Within ML-r2SCAN, a neutral S vacancy in PtS2 in C2/c (S-rich) is found to have a formation energy of 2.3 eV.
Within ML-r2SCAN, V_Al⁰ in AlMgY in P-62m (Al-rich limit) is found to have a formation energy of 2.2 eV.
Within ML-r2SCAN, V_S⁰ in Cd3CaS4 in P-43m (S-rich limit) is found to have a formation energy of 3.2 eV.
Within ML-r2SCAN, V_N⁰ in TiFeN2 in P-3m1 (N-rich limit) is found to have a formation energy of 1.0 eV.